Estimates for ideal, clean interfaces

## bcc Cs (110) grown on M'-GdTaO4 (010)
ML-estimated r2SCAN+rVV10 results
remark: this method failed a lab check: work of separation
interfacial work of separation: 0.85 J/m^2

## Sr (001)/cubic perovskite-structured SrVO3 (110) interface
ML-estimated r2SCAN+rVV10 results
remark: this method has passed no lab check, and failed one on pairs that react
interfacial work of separation: 1.61 J/m^2

## antifluorite Ir2P (100) grown on hexagonal Nb2GaC (0001)
ML-estimated r2SCAN+rVV10 results
interfacial work of separation: 6.62 J/m^2

## Rh(001) on VC(110) (rock salt structure)
ML-estimated r2SCAN+rVV10 results
remark: this method has passed no lab check, and failed one on pairs that react
interfacial work of separation: 5.25 J/m^2

## Pb (001)/thortveitite-structured Y2Si2O7 (111) interface
ML-estimated r2SCAN+rVV10 results
remark: this method failed a lab check: a work of adhesion's change between two substrates
interfacial work of separation: 0.42 J/m^2

## R-3m PdCoO2(0001) on Pnma ZrPtGe(001)
ML-estimated r2SCAN+rVV10 results
interfacial work of separation: 4.49 J/m^2

## tetragonal Sr2Nb5O9 (001) grown on cubic BaSnO3 (100)
ML-estimated r2SCAN+rVV10 results
remark: this method failed a lab check: work of separation
interfacial work of separation: 3.37 J/m^2

## L12 VRh3 (110) grown on cubic CdSe (110)
ML-estimated r2SCAN+rVV10 results
remark: this method failed a lab check: work of separation
interfacial work of separation: 2.03 J/m^2

## orthorhombic PbBr2 (001) grown on trigonal CaO2H2 (0001)
ML-estimated r2SCAN+rVV10 results
interfacial work of separation: 0.26 J/m^2

## cubic YSb (100) grown on C15 MgCu2 (111)
ML-estimated r2SCAN+rVV10 results
interfacial work of separation: 1.79 J/m^2

## P6/mmm YCu5(0001) on P42/nmc ZrO2(001)
ML-estimated r2SCAN+rVV10 results
remark: this method failed a lab check: work of separation
interfacial work of separation: 1.56 J/m^2

## Pm-3m VTc(110) on Fm-3m NbN(100)
ML-estimated r2SCAN+rVV10 results
interfacial work of separation: 3.56 J/m^2

## P63/mmc Sr(10-10) on Pnma NiGe(011)
ML-estimated r2SCAN+rVV10 results
interfacial work of separation: 2.22 J/m^2

## Cmcm InBr(010) on Immm LiC(112)
ML-estimated r2SCAN+rVV10 results
interfacial work of separation: 0.43 J/m^2

## Cr (110)/B-ended CuAl2-structured Mo2B (001) interface
ML-estimated r2SCAN+rVV10 results
remark: this method has passed no lab check, and failed one on pairs that react
interfacial work of separation: 4.91 J/m^2

## Fe (110)/rock salt-structured NbC (110) interface
ML-estimated r2SCAN+rVV10 results
remark: this method has passed no lab check, and failed one on pairs that react
interfacial work of separation: 4.53 J/m^2